Estimates, from a fitted model

compound | ML-estimated static dielectric constant ε_s
BeGaSiO4(OH): 7.0
TaTiFeO6: 37.9
Sr7Zr6Mn3TiO24: 30.9
Sr0.9Pb0.1PtP2O8: 7.8
B2Sb2CO10: 7.0
FeScZnO4: 16.1
Ca2CuGe2O7: 11.5
Cs6SeO6: 8.7